Neural-network predictions (not simulated directly):

1. Ag3SeF7 (Cmc21): ML-r2SCAN with spin–orbit coupling spin-splitting parameter α of the conduction band 0.0940 eV Å
2. AgTeO2(NO3) (Pbcn): ML-r2SCAN with spin–orbit coupling spin-splitting parameter α of the conduction band 0.0000 eV Å
3. Bi6MoS12 (Ccc2): ML-r2SCAN with spin–orbit coupling spin-splitting parameter α of the conduction band 0.5062 eV Å
4. K3PaO4 (I4/mmm): ML-r2SCAN with spin–orbit coupling spin-splitting parameter α of the conduction band 0.0000 eV Å